ML-r2SCAN+rVV10 predicts that a two-layer CaMgP2Se6 slab (remark: this method failed a lab check) has a separation work of 0.222 J/m².